Approximate values from a learned model for known or invented materials (not calculations)

At the ML-r2SCAN+rVV10 level, triclinic C13H17N5OS2Zn [P-1] shows a predicted E_g^dir of 2.9 eV.
At the ML-r2SCAN+rVV10 level, Cs2ThS3 [C2/m] shows a predicted E_g^dir of 3.2 eV.
At the ML-r2SCAN level, monoclinic Sc4AsEr2Se [P2/m] shows an elastic constant C12 of 41 GPa.
According to ML-r2SCAN+rVV10, amorphous Zr49P38Al13 oxide (remark: a learned potential made the glass) has an average cation coordination number of 5.2.
At the ML-r2SCAN+rVV10 level, Sc4Se3S [Pm-3m] shows a longitudinal speed of sound of 5.8 km s⁻¹.
According to ML-r2SCAN, orthorhombic ZrAlB4 [Immm] has an E_form (SOC) of -0.5 eV per atom.
At the ML-r2SCAN level, rhombohedral Y6SeO12 [R-3] shows an optical reflectivity at photon energies below E_g of 0.11.
According to ML-r2SCAN, tetragonal Ni6IrCu [P4/mmm] (remark: probably metallic, and in good metals electrons carry most of the heat) has a lower limit of lattice thermal conductivity of 1.3 W/m-K.
At the ML-r2SCAN level, rhombohedral LiSr3Ba3(BO3)3F4 [R3m] shows a maximum longitudinal piezoelectric voltage coefficient g_33* of 92 mV m/N.
According to ML-r2SCAN+rVV10, Sr2Cd2Bi3 [C2/m] has an elastic constant C11 of 62 GPa.
At the ML-r2SCAN+rVV10 level, HgMgTe2 [P-4m2] shows a predicted change in the smallest direct energy gap per unit volumetric strain of -3.2 eV.
According to ML-HSE06, Rb4Sr2Nb2O9 [Pbcn] has an optical reflectivity at photon energies below E_g of 0.07.